ML estimates for known or invented materials (not first-principles results):

Y2TiSn3Pd4Ru4 (space group Cm); ML-r²SCAN; G-modulus 59 GPa
ruthenium (0001)/sodium tantalate (010) interface; ML-r2SCAN+rVV10 (remark: this method failed a lab check); work of separation (WoS) 0.74 J m-2
Al4ZrN4 (space group R-3m); ML-r²SCAN; ωp 3.59 eV
Al24TiGa7N32 (space group P1); ML-HSE; estimated energy band gap 2.26 eV
a-Sc0.7Ti0.3O1.65/4H-SiC interface; ML-r2SCAN with hybrid band edges (remark: a learned potential made the glass; this method failed a lab check); conduction-band offset (Sc0.7Ti0.3O1.65 minus 4H-SiC) 0.05 eV
Ni3Ge2 (space group R-3m); ML-r²SCAN; compression modulus 168 GPa
Fe7Co3 (space group C2/m), (001) surface; ML-r²SCAN; E_surf 2.82 J m-2
ScIr2 on ZnSe(001); ML-r2SCAN with HSE06 band edges (remark: this method failed a lab check); Schottky barrier to the conduction band 0.81 eV
a-Ge0.9Ta0.1O2.05/4H-SiC interface; ML-r2SCAN with hybrid band edges (remark: a learned potential made the glass; this method failed a lab check); conduction-band offset (Ge0.9Ta0.1O2.05 minus 4H-SiC) 0.26 eV
gold in copper at 400 K; ML-r²SCAN; ΔG_seg at grain boundaries -0.34 eV
AuSn4 (001)/Ba2ZnN2 (001) interface; ML-r2SCAN+rVV10 (remark: this method failed a lab check); work of interfacial separation 1.05 J m-2
MgIn3AsSe4 (space group R3m); ML-r2SCAN+rVV10; heat of formation -0.77 eV per atom
SiO2/HfO2 (amorphous, oxide dipole layer with Sr/W = 50/50, Sr + W dose: 3.6×10¹⁴ atoms/cm²); ML-r²SCAN (remark: a learned potential made the glass; this method failed a lab check; the HfO2 is largely crystalline); threshold voltage shift -0.662 V
CuSc4PtO8 (space group F-43m), (100) surface; ML-r²SCAN; E_vac − EF 4.68 eV
RbHoTe2 (space group R-3m); ML-r2SCAN and r2SCAN+rVV10; high-frequency relative permittivity 5.83
(112) Ni2InPd2 surface (space group I4/mmm); ML-r²SCAN; E_vac − EF 4.52 eV